Estimated by a model fitted to DFT

| Crystal | Theory | Remark | Work of separation [J/m²] |
|---|---|---|---|
| t-HfO$_{2}$ (001) on cubic perovskite RbCaF$_{3}$ (110) | ML-r²SCAN+rVV10 | - | 1.27 |
| Fd-3m LaRu2(100) on Pm-3m AuZn(111) | ML-r²SCAN+rVV10 | - | 2.76 |
| hexagonal Pr (0001) on monoclinic MoO$_{2}$ (100) | ML-r²SCAN+rVV10 | - | 2.78 |
| P-3m1 Ta2C(0001) on Fd-3m LaNi2(111) | ML-r²SCAN+rVV10 | - | 3.35 |
| MgCu2-type ZrW$_{2}$ (100) on tetragonal ZnGa$_{2}$Se$_{4}$ (100) | ML-r²SCAN+rVV10 | this method failed a lab check: work of separation | 2.91 |
| Cu3Au(111) on ZnF2(100) (rutile structure) | ML-r²SCAN+rVV10 | this method has passed no lab check, and failed one on pairs that react | 0.6 |
| face-centered cubic Al (111) on K2NiF4-type Ba$_{2}$ZrS$_{4}$ (001) | ML-r²SCAN+rVV10 | this method failed a lab check: work of separation | 0.76 |
| I4/mmm Na4OI2(001) on I41/a CaZnF4(101) | ML-r²SCAN+rVV10 | - | 0.57 |
| Pm-3m NbRh3(100) on Fd-3m MgCu2(100) | ML-r²SCAN+rVV10 | - | 3.64 |
| film of Os (0001) on Ta$_{2}$C (0001) | ML-r²SCAN+rVV10 | this method has passed no lab check, and failed one on pairs that react | 6.26 |
| monoclinic Ga$_{2}$O$_{3}$ (100) on anti-K2NiF4-type Ca$_{4}$Bi$_{2}$O (001) | ML-r²SCAN+rVV10 | - | 0.68 |
| rhombohedral Ni$_{3}$S$_{2}$ (10$\bar{1}$1) on orthorhombic AlInN$_{2}$ (010) [wurtzite (10-10)] | ML-r²SCAN+rVV10 | this method failed a lab check: work of separation | 1.42 |
| Fm-3m Ar(100) on P-1 HfZrO4(101) [baddeleyite (-101)] | ML-r²SCAN+rVV10 | - | 0.19 |
| monoclinic MoTe$_{2}$ (001) on trigonal HfS$_{2}$ (0001) | ML-r²SCAN+rVV10 | this method failed a lab check: work of separation | 0.3 |
| hexagonal Pt$_{2}$Si$_{3}$ (0001) on wurtzite-stannite Cu$_{2}$CdSiSe$_{4}$ (010) | ML-r²SCAN+rVV10 | this method failed a lab check: work of separation | 1.23 |
| P-3m1 CaZn2As2(0001) on F-43m AlAs(111)A | ML-r²SCAN+rVV10 | - | 1.26 |
| cubic Laves phase MgCu$_{2}$ (100) on hexagonal MoP (10$\bar{1}$0) | ML-r²SCAN+rVV10 | - | 2.7 |
| trigonal Ni$_{2}$In$_{3}$ (0001) on tetragonal Hf$_{3}$Te$_{2}$ (001) | ML-r²SCAN+rVV10 | - | 0.62 |
| chalcopyrite CuBS$_{2}$ (101) on post-perovskite CaPtO$_{3}$ (110) | ML-r²SCAN+rVV10 | - | 1.65 |
| Fm-3m PaAs(100) on Pm-3m LiTl(111) | ML-r²SCAN+rVV10 | - | 1.24 |
| tetragonal NbRu (101) on InSe (0001) (P6$_{3}$/mmc) | ML-r²SCAN+rVV10 | this method failed a lab check: work of separation | 1.75 |
| P-Ti$_{3}$AlC (100) on L12 Ni$_{3}$Si (110) | ML-r²SCAN+rVV10 | - | 4.61 |
| Pm-3m ThRh3(100) on Pnma CaSc2O4(100) | ML-r²SCAN+rVV10 | this method failed a lab check: work of separation | 1.24 |
| cubic perovskite SrMnO$_{3}$ (110) on rhombohedral CaCN$_{2}$ (01$\bar{1}$2) | ML-r²SCAN+rVV10 | - | 1.02 |